Q: What does ML-r²SCAN give for hexagonal LaNiP (P6̄m2)?
A: The reflectance (λ = 550 nm) is 42.7 %.

Q: What does ML-r²SCAN give for trigonal B₁₂C₂Co₉GaGeMn₄ (P3m1)?
A: The reflectance at the dip is 47.1 %.